| formula | symmetry | theory | remark | result |
|---|---|---|---|---|
| Nb6SiHf2 | P-62m | ML-r2SCAN | - | plasma frequency 3.4 eV |
| HfPd5Ga2 | I4/mmm | ML-r2SCAN | - | estimated band gap 0.0 eV |
| ZnMg2SrGe(100) slab | I4mm | an ML model of the study of adsorption in HSE06 (starting from r²SCAN's structures) | - | adsorption energy of H by HSE06 -0.5 eV |
| amorphous In40Fe24Sn23Zr13 oxide | - | ML-r²SCAN+rVV10 | a learned potential made the glass | Young's modulus 114 GPa |